# Approximate values from a learned model for real and hypothetical materials

[ML-DFT-r2SCAN] amorphous silicon lanthanum titanium oxynitride (Si₀.₇₇La₀.₁₆Ti₀.₀₇O₀.₉₆N₀.₆₄) (remark: a learned potential made the glass): energy of formation (E_form) = -2.26 eV atom⁻¹
[ML-r2SCAN+D3] a-Ga–Ge–Si–Te–Se (3 at.% Ga, 9 at.% Ge, 14 at.% Si, 14 at.% Te and 60 at.% Se) (remark: a learned potential made the glass): energy of formation (E_form) = -0.23 eV atom⁻¹
[ML-r2SCAN+D3] a-As–Te–Se (68 at.% As, 8 at.% Te and 24 at.% Se) (remark: a learned potential made the glass): energy of formation (E_form) = 0.07 eV atom⁻¹
[ML-DFT-r2SCAN] amorphous yttrium silicon aluminum titanium oxynitride (Y₀.₃₆Si₀.₃Al₀.₂₆Ti₀.₀₈O₁.₀₂₉N₀.₄₄₁) (remark: a learned potential made the glass): energy of formation (E_form) = -2.72 eV atom⁻¹
[ML-r2SCAN+D3] a-Ge–Si–Sb–Te (24 at.% Ge, 12 at.% Si, 47 at.% Sb and 17 at.% Te) (remark: a learned potential made the glass): energy of formation (E_form) = 0.07 eV atom⁻¹
[ML-DFT-r2SCAN] amorphous Si85Sc15 oxynitride with 22% N (remark: a learned potential made the glass): energy of formation (E_form) = -2.53 eV atom⁻¹
[ML-DFT-r2SCAN] a-Y₀.₄₆Si₀.₃₅Al₀.₁₉Ox (remark: a learned potential made the glass): energy of formation (E_form) = -3.38 eV atom⁻¹
[ML-DFT-r2SCAN] amorphous silicon yttrium aluminum oxynitride (Si₀.₇₂Y₀.₂₄Al₀.₀₄O₀.₉₆₉N₀.₅₉₄) (remark: a learned potential made the glass): energy of formation (E_form) = -2.36 eV atom⁻¹
[ML-DFT-r2SCAN] amorphous Au89Ca11 oxide (remark: a learned potential made the glass): energy of formation (E_form) = -1.33 eV atom⁻¹
[ML-r2SCAN+D3] amorphous Ge33Si18Te25Se24 (remark: a learned potential made the glass): energy of formation (E_form) = -0.03 eV atom⁻¹
[ML-DFT-r2SCAN] amorphous silicon magnesium yttrium oxynitride (Si₀.₅₅Mg₀.₃₂Y₀.₁₃O₁.₂₃₅N₀.₂₅₃) (remark: a learned potential made the glass): energy of formation (E_form) = -2.70 eV atom⁻¹
[ML-DFT-r2SCAN] amorphous silicon titanium oxynitride (Si₀.₅₃Ti₀.₄₇O₁.₃₅₇N₀.₄₂₉) (remark: a learned potential made the glass): energy of formation (E_form) = -2.43 eV atom⁻¹
[ML-r2SCAN+D3] a-Al–Se–O (9 at.% Al, 53 at.% Se and 38 at.% O) (remark: a learned potential made the glass): energy of formation (E_form) = -0.81 eV atom⁻¹
[ML-r2SCAN+D3] a-Ge–Sb–Te–S (8 at.% Ge, 12 at.% Sb, 71 at.% Te and 9 at.% S) (remark: a learned potential made the glass): energy of formation (E_form) = 0.04 eV atom⁻¹
[ML-DFT-r2SCAN] amorphous aluminum silicon lanthanum oxynitride (Al₀.₆Si₀.₃₅La₀.₀₅O₁.₃₂₄N₀.₂₃₄) (remark: a learned potential made the glass): energy of formation (E_form) = -2.76 eV atom⁻¹
[ML-DFT-r2SCAN] amorphous As94Ti6 oxynitride with 12% N (remark: a learned potential made the glass): energy of formation (E_form) = -1.69 eV atom⁻¹
[ML-DFT-r2SCAN] a-Al₀.₄Si₀.₂₈La₀.₂₇Sr₀.₀₅Ox (remark: a learned potential made the glass): energy of formation (E_form) = -3.28 eV atom⁻¹
[ML-r2SCAN+D3] a-As–Sb–Se–S (31 at.% As, 14 at.% Sb, 13 at.% Se and 42 at.% S) (remark: a learned potential made the glass): energy of formation (E_form) = -0.09 eV atom⁻¹
[ML-DFT-r2SCAN] amorphous yttrium silicon oxynitride (Y₀.₅₂Si₀.₄₈O₁.₂₄₄N₀.₃₃₁) (remark: a learned potential made the glass): energy of formation (E_form) = -2.97 eV atom⁻¹
[ML-DFT-r2SCAN] amorphous silicon titanium oxynitride (Si₀.₇₈Ti₀.₂₂O₁.₁₇₂N₀.₅₅₂) (remark: a learned potential made the glass): energy of formation (E_form) = -2.26 eV atom⁻¹
[ML-r2SCAN+D3] a-Ga–Te (42 at.% Ga and 58 at.% Te) (remark: a learned potential made the glass): energy of formation (E_form) = -0.30 eV atom⁻¹
[ML-r2SCAN+D3] amorphous Ge20As9S71 (remark: a learned potential made the glass): energy of formation (E_form) = -0.17 eV atom⁻¹
[ML-DFT-r2SCAN] a-Ge₀.₆₅Mg₀.₂₅Al₀.₁Ox (remark: a learned potential made the glass): energy of formation (E_form) = -2.37 eV atom⁻¹
[ML-DFT-r2SCAN] amorphous La67Ta33 oxynitride with 30% N (remark: a learned potential made the glass): energy of formation (E_form) = -2.70 eV atom⁻¹
[ML-DFT-r2SCAN] a-Si₀.₄La₀.₂₇Sc₀.₂₆Ti₀.₀₇Ox (remark: a learned potential made the glass): energy of formation (E_form) = -3.38 eV atom⁻¹
[ML-DFT-r2SCAN] amorphous lanthanum silicon aluminum oxynitride (La₀.₄₄Si₀.₄₄Al₀.₁₂O₁.₄₂₈N₀.₁₉₅) (remark: a learned potential made the glass): energy of formation (E_form) = -3.10 eV atom⁻¹
[ML-r2SCAN+D3] a-As–Se–S (11 at.% As, 60 at.% Se and 29 at.% S) (remark: a learned potential made the glass): energy of formation (E_form) = 0.06 eV atom⁻¹
[ML-r2SCAN+D3] amorphous Ge17Si21Se62 (remark: a learned potential made the glass): energy of formation (E_form) = -0.30 eV atom⁻¹
[ML-DFT-r2SCAN] amorphous silicon tantalum oxynitride (Si₀.₇₄Ta₀.₂₆O₁.₅₂₃N₀.₄₀₅) (remark: a learned potential made the glass): energy of formation (E_form) = -2.44 eV atom⁻¹
[ML-r2SCAN+D3] a-Ga–Ge–Sb–Se (11 at.% Ga, 47 at.% Ge, 34 at.% Sb and 8 at.% Se) (remark: a learned potential made the glass): energy of formation (E_form) = -0.08 eV atom⁻¹
[ML-DFT-r2SCAN] amorphous silicon tantalum aluminum oxynitride (Si₀.₆₄Ta₀.₂₉Al₀.₀₇O₁.₁₉N₀.₆₁₃) (remark: a learned potential made the glass): energy of formation (E_form) = -2.19 eV atom⁻¹
[ML-r2SCAN+D3] a-Si–As–Te–Se (13 at.% Si, 40 at.% As, 9 at.% Te and 38 at.% Se) (remark: a learned potential made the glass): energy of formation (E_form) = -0.09 eV atom⁻¹